Neural-network predictions for possibly hypothetical materials (not simulated directly)

With ML-r²SCAN, we obtain for amorphous (Te0.85Si0.12Ge0.03)O2 (remark: a learned potential made the glass) a static relative permittivity of 19.4. Calculations on amorphous Si45Sr35Y20 oxide with ML-r²SCAN (remark: a learned potential made the glass) yield a static relative permittivity of 10.2. Calculations on amorphous germanium-carbon-tellurium (46 at.% Ge, 6 at.% C and 48 at.% Te) with ML-r²SCAN (remark: a learned potential made the glass) yield a static relative permittivity of 29.6. Calculations on amorphous Si0.36C0.64:H (25 at.% H, 2.502 g/cm3) with ML-r²SCAN (remark: a learned potential made the glass) yield a static relative permittivity of 9.1. Calculations on amorphous Ti-La-Zr-O (cation ratio Ti:La:Zr = 41:36:23) with ML-r²SCAN (remark: a learned potential made the glass) yield a static relative permittivity of 25.0. With ML-r²SCAN, we obtain for amorphous Hf-Zn-Ba-O (cation ratio Hf:Zn:Ba = 61:20:19) (remark: a learned potential made the glass) a static relative permittivity of 16.7. With ML-r²SCAN, we obtain for amorphous Zr44Mo26Ta15Hf15 oxide (remark: a learned potential made the glass) a static relative permittivity of 18.7. With ML-r²SCAN, we obtain for amorphous Si28.6Al6.3O61.8N3.3 (remark: a learned potential made the glass) a static relative permittivity of 4.42. Calculations on amorphous Ge76Nb24 oxynitride with 10% N with ML-r²SCAN (remark: a learned potential made the glass) yield a static relative permittivity of 8.9. Calculations on amorphous B51Te32Se17 with ML-r²SCAN (remark: a learned potential made the glass) yield a static relative permittivity of 11.9. Calculations on amorphous Sn-W-Ga-O (cation ratio Sn:W:Ga = 65:19:16) with ML-r²SCAN (remark: a learned potential made the glass) yield a static relative permittivity of 13.7. With ML-r²SCAN, we obtain for amorphous In58Sn32Ge10 oxide (remark: a learned potential made the glass) a static relative permittivity of 15.1.